(1̄11) HfGe₈Si₃Se₂₄ surface (P1) / ML-r2SCAN+rVV10 / surface energy σ: 0.5 J/m²
(211) FeCuSn₄ surface (I4/mcm) / ML-DFT-r2SCAN / adsorption energy of NH₃ calculated with the r²SCAN functional: -0.7 eV
Cd₂Ga₂Hg₄TeS₈ (P1̄) / an ML model of an optimally tuned hybrid with spin-orbit coupling / estimated electronic band gap: 1.6 eV
amorphous 81Ta₂O₅-10Ga₂O₃-9La₂O₃ (mol%) / ML-r2SCAN with HSE06's shift (remark: a learned potential made the glass; this method failed a lab check) / estimated Tauc gap energy E_T: 4.7 eV
BaMnH9 (P63/mmc) / ML-DFT-r2SCAN / m_e*: 1.3 m_0
SrMg2P2 (I4/mcm), (001) surface / ML-DFT-r2SCAN / ionization potential: 2.7 eV
Ca₅Ni (Pnma), Ni/Ca site exchange, charge: 0 / ML-DFT-r2SCAN / formation energy of a pair of neighbouring anti-site defects: 2.3 eV
ScIr₂/AlGaSb₂(110) metal-semiconductor junction / ML-r2SCAN with HSE06 band edges (remark: this method failed a lab check) / φ_Bn: 0.4 eV